Estimates, from a fitted model

Columns: ML-estimated melting point [K]; ML-estimated thermal conductivity [W/(m K)]; ML-estimated volume per atom [Å³]; ML-estimated heat of formation [eV/atom]
Si0.8Ge0.2S2: 1180 3.38 24 -0.76
Im-3m YZr: 1689 16.7 28 -0.06
Te0.74Se0.26: 667 1.42 31 -0.04
I4_1/amd YbLiS2: 1714 2.91 19.5 -2.03
Gd2Sb: 2000 6.3 29 -1.02
ordered Zn0.25Cd0.75Cl2: 750 1.15 25 -1.36
Cs2Zn2Nd2Se7Pt: 1363 0.68 29 -1.41
antimony pentafluoride (SbF5): 374 2.57 15.1 -2.26